Machine-learning estimates, not calculations

[ML-predicted r²SCAN+rVV10] Ga(001) [Cmce]/GeSb2Te4(0001) [R-3m] stack (remark: this method failed a lab check: work of separation): ideal work of separation = 0.61 J m⁻²
[ML-predicted r²SCAN+rVV10] Pm-3m LuMg(110) on Cc Ga2Se3(010) (remark: this method failed a lab check: work of separation): ideal work of separation = 2.18 J m⁻²
[ML-predicted r²SCAN+rVV10] Ti5Si3(10-10) [P6_3/mcm]/YNi2(100) [Fd-3m] stack: ideal work of separation = 3.75 J m⁻²
[ML-predicted r²SCAN+rVV10] Cd(0001) on MoO2(100) (tugarinovite structure) (remark: this method has passed no lab check, and failed one on pairs that react): ideal work of separation = 0.74 J m⁻²
[ML-predicted r²SCAN+rVV10] Pna21 BeSiN2(100) on Ibam SiS2(100): ideal work of separation = 0.38 J m⁻²
[ML-predicted r²SCAN+rVV10] P-6m2 WC(10-10) on P63/mmc Zr2InN(10-10): ideal work of separation = 2.53 J m⁻²
[ML-predicted r²SCAN+rVV10] YSi(010) [Cmcm]/InF3(10-14) [R-3c] stack (remark: this method failed a lab check: work of separation): ideal work of separation = 3.18 J m⁻²
[ML-predicted r²SCAN+rVV10] Ni3Ge(100) [Pm-3m]/HfSe3(101) [P2_1/m] stack (remark: this method failed a lab check: work of separation): ideal work of separation = 2.64 J m⁻²
[ML-predicted r²SCAN+rVV10] Pm-3m ErMg(110) on Fddd BaAu2P4(001) (remark: this method failed a lab check: work of separation): ideal work of separation = 2.62 J m⁻²
[ML-predicted r²SCAN+rVV10] V(110) coating on ζ-Fe2N-type Mo2C(111) (remark: this method has passed no lab check, and failed one on pairs that react): ideal work of separation = 4.72 J m⁻²
[ML-predicted r²SCAN+rVV10] Pt(111) coating on ruthenium diboride-type RuB2(210) (remark: this method has passed no lab check, and failed one on pairs that react): ideal work of separation = 4.07 J m⁻²
[ML-predicted r²SCAN+rVV10] Fm-3m LiCl(100) on Pnma NdScO3(101): ideal work of separation = 0.87 J m⁻²
[ML-predicted r²SCAN+rVV10] KLaS2(10-14) [R-3m]/WSe2(0001) [P6_3/mmc] stack: ideal work of separation = 0.35 J m⁻²
[ML-predicted r²SCAN+rVV10] P-31m Ta2N(11-2-1) on R-3c LaAlO3(0001) (remark: this method failed a lab check: work of separation): ideal work of separation = 1.42 J m⁻²
[ML-predicted r²SCAN+rVV10] Al(100) [Fm-3m]/Co(100) [Fm-3m] stack: ideal work of separation = 4.32 J m⁻²
[ML-predicted r²SCAN+rVV10] Ibam Ti6Ge5(110) on P63/mmc Mg(10-10): ideal work of separation = 1.96 J m⁻²
[ML-predicted r²SCAN+rVV10] Fe3Si(110) [Fm-3m]/AgInS2(110) [I-42d] stack (remark: this method failed a lab check: work of separation): ideal work of separation = 2.14 J m⁻²
[ML-predicted r²SCAN+rVV10] YMg(110) [Pm-3m]/MoS2(0001) [P6_3/mmc] stack (remark: this method failed a lab check: work of separation): ideal work of separation = 1.37 J m⁻²
[ML-predicted r²SCAN+rVV10] Pd(001) coating on La-terminated X1 oxyorthosilicate-type La2SiO5(010) (remark: this method failed a lab check: a work of adhesion's change between two substrates): ideal work of separation = 1.11 J m⁻²
[ML-predicted r²SCAN+rVV10] P4/mmm TiAlN2(001) [rock salt (100)] on Pm-3m Ti3AlC(111): ideal work of separation = 3 J m⁻²
[ML-predicted r²SCAN+rVV10] Os(10-10) [P6_3/mmc]/Hf2S(0001) [P6_3/mmc] stack: ideal work of separation = 5.57 J m⁻²
[ML-predicted r²SCAN+rVV10] InSb(100) [F-43m]/OsSb2(101) [Pnnm] stack: ideal work of separation = 1.49 J m⁻²
[ML-predicted r²SCAN+rVV10] Co(10-11) [P6_3/mmc]/Sc2Si2O7(110) [C2/m] stack (remark: this method failed a lab check: work of separation): ideal work of separation = 0.97 J m⁻²
[ML-predicted r²SCAN+rVV10] RuO2(110) [P4_2/mnm]/InTaO4(11-1) [P2/c] stack (remark: this method failed a lab check: work of separation): ideal work of separation = 0.79 J m⁻²
[ML-predicted r²SCAN+rVV10] CrB(111) [Cmcm]/BiVO4(11-1) [C2/c] stack (remark: this method failed a lab check: work of separation): ideal work of separation = 0.97 J m⁻²
[ML-predicted r²SCAN+rVV10] P63mc AlN(10-10) on F-43m BeS(100): ideal work of separation = 1.96 J m⁻²
[ML-predicted r²SCAN+rVV10] I4/mmm In(001) on P63/mmc BN(0001) (remark: this method failed a lab check: work of separation): ideal work of separation = 0.34 J m⁻²
[ML-predicted r²SCAN+rVV10] Pnma ZrPtGe(100) on P-3m1 AgScSe2(10-14) (remark: this method failed a lab check: work of separation): ideal work of separation = 2.7 J m⁻²
[ML-predicted r²SCAN+rVV10] Pd7Se2(100) [P2_1/c]/Si2N2O(100) [Cmc2_1] stack (remark: this method failed a lab check: work of separation): ideal work of separation = 2.23 J m⁻²
[ML-predicted r²SCAN+rVV10] ZrC(100) [Fm-3m]/MnAl(001) [P4/mmm] stack: ideal work of separation = 2.95 J m⁻²
[ML-predicted r²SCAN+rVV10] Ir(001) coating on wurtzite-type GaN(11−20) (remark: this method failed its lab check): ideal work of separation = 2.75 J m⁻²
[ML-predicted r²SCAN+rVV10] CuAlSe2(110) [I-42d]/BiFeO3(11-20) [R3c] stack: ideal work of separation = 1.62 J m⁻²